- AlGaH12C8O4 (space group R-3m, #166): ML-r2SCAN+rVV10 CBM effective mass 2.1 m_e